Formula  Space group  Method  in-plane (ab) electron effective mass [m_e]
calcium aluminum oxide CaAl₂O₆  P3̄1m, trigonal  ML-r²SCAN  4.0
B₃AsS₃  R3c, rhombohedral  ML-r²SCAN  0.46
RaNiCr2O8  R-3  ML-r2SCAN+U  6.4
RbAgBrF  P6̄m2, hexagonal  ML-r2SCAN+rVV10  0.39